Properties predicted by machine learning

tetragonal Pt$_{4}$IrRh$_{5}$ (space group P4/mmm) | ML-r2SCAN | stiffness matrix element C$_{66}$ 115.5 GPa
Mg3Hf2In3 (space group Pmmm) | ML-r2SCAN | stiffness matrix element C$_{66}$ 61.2 GPa
Sr2NiZn3 (space group Pmm2) | ML-r2SCAN | stiffness matrix element C$_{66}$ 19.0 GPa
orthorhombic InRh$_{3}$Ti$_{2}$ (space group Cmmm) | ML-r2SCAN | stiffness matrix element C$_{66}$ 63.7 GPa
orthorhombic CrHf$_{3}$N (space group Cmcm) | ML-r2SCAN | stiffness matrix element C$_{66}$ 96.8 GPa
orthorhombic Au$_{4}$Cu$_{9}$Mn$_{3}$Sr$_{16}$ (space group Cmmm) | ML-r2SCAN | stiffness matrix element C$_{66}$ 18.3 GPa
orthorhombic TbBa$_{15}$AsSe$_{12}$O$_{7}$ (space group Pmm2) | ML-r2SCAN+rVV10 | stiffness matrix element C$_{66}$ 23.2 GPa
triclinic Ac$_{4}$Ba$_{4}$SbPO$_{7}$ (space group P$\bar{1}$) | ML-r2SCAN+rVV10 | stiffness matrix element C$_{66}$ 29.7 GPa
orthorhombic InAg$_{2}$Sr$_{2}$ (space group Immm) | ML-r2SCAN | stiffness matrix element C$_{66}$ 27.1 GPa
okayamalite (Ca$_{2}$SiB$_{2}$O$_{7}$) | ML-r2SCAN | stiffness matrix element C$_{66}$ 104.8 GPa
monoclinic V$_{2}$Ti$_{5}$Li$_{4}$Si$_{17}$N$_{34}$ (space group Cm) | ML-r2SCAN | stiffness matrix element C$_{66}$ 109.5 GPa
monoclinic RhZrS$_{4}$ (space group C2/m) | ML-r2SCAN+rVV10 | stiffness matrix element C$_{66}$ 12.1 GPa
tetragonal PbYBa (space group P4/nmm) | ML-r2SCAN | stiffness matrix element C$_{66}$ 25.3 GPa
Ta2Mn (space group I4/mmm) | ML-r2SCAN | stiffness matrix element C$_{66}$ 91.4 GPa
Zn2Pd2Au (space group Immm) | ML-r2SCAN | stiffness matrix element C$_{66}$ 63.1 GPa
tetragonal MgNa$_{2}$SiS$_{4}$ (space group I$\bar{4}$2m) | ML-r2SCAN+rVV10 and r2SCAN | stiffness matrix element C$_{66}$ 16.6 GPa
tetragonal Ga$_{2}$ZnRu$_{2}$ (space group P4/mbm) | ML-r2SCAN | stiffness matrix element C$_{66}$ 84.7 GPa
monoclinic La$_{2}$Te$_{2}$Pt$_{2}$C (space group C2/m) | ML-r2SCAN | stiffness matrix element C$_{66}$ 27.5 GPa
tetragonal BeMg$_{2}$AsN (space group P4/mmm) | ML-r2SCAN | stiffness matrix element C$_{66}$ 89.7 GPa
monoclinic Sc$_{5}$SrS$_{8}$ (space group Pm) | ML-r2SCAN+rVV10 | stiffness matrix element C$_{66}$ 42.9 GPa
tetragonal Pd$_{5}$Zr$_{4}$Er (space group P4/mmm) | ML-r2SCAN | stiffness matrix element C$_{66}$ 32.5 GPa
monoclinic Ni$_{2}$SbTe$_{3}$ (space group C2/m) | ML-r2SCAN | stiffness matrix element C$_{66}$ 19.9 GPa
orthorhombic Ir$_{7}$Sn$_{2}$FeNb$_{21}$ (space group Immm) | ML-r2SCAN | stiffness matrix element C$_{66}$ 85.0 GPa
orthorhombic BeSO$_{4}$ (space group Pnma) | ML-r2SCAN | stiffness matrix element C$_{66}$ 42.2 GPa